Provenance: each value below was estimated by a machine-learned model emulating the named method, and none was calculated or measured. Some random noise has been added.

At the ML-r2SCAN level, the work of separation after relaxation for Ca(001) deposited over C at a coverage of 2/3 ML on Hf-terminated HfB<sub>2</sub>(0001) (aluminium diboride structure) (remark: not checked against measurements) is about 2.6 J m⁻².
ML-r2SCAN predicts the best-site segregation energy for a single Sc interstitial at the junction of NiSi<sub>2</sub> and Si(110) (remark: an idealized interface) to be about -1.50 eV.
Result for the Na(110)/ZrO<sub>2</sub>(111) (baddeleyite structure) boundary decorated with 13.2 atoms of F per square nanometre (remark: this method failed a lab check: a work of adhesion's change between two substrates), ML-r2SCAN+rVV10 level, work of separation (relaxed separated slabs minus the joined interface, per unit area, with the impurity on its preferred side): about 1.1 J m⁻².
For the work of separation (relaxed separated slabs minus the joined interface, per unit area, with the impurity on its preferred side) for the Pd(111)/MoC(10-10) (tungsten carbide structure) boundary decorated with Cl at a coverage of 0.58 ML (remark: this method has passed no lab check, and failed one on pairs that react), the ML-r2SCAN+rVV10 value is 0.8 J m⁻².
For Al on Ge's site next to Ta on Ge's site in diamond-cubic Ge (Fd-3m), ML-HSE06 gives the binding energy (neutral pair from neutral constituents, positive if bound) as about 0.8 eV.
According to ML-r2SCAN+rVV10, the relaxed film-substrate work of separation for the interface between Ba(110) and TiC(110) (rock salt structure) containing a sheet density of 2.8e14 Cl atoms per cm² (remark: this method has passed no lab check, and failed one on pairs that react) equals about 2.23 J m⁻².
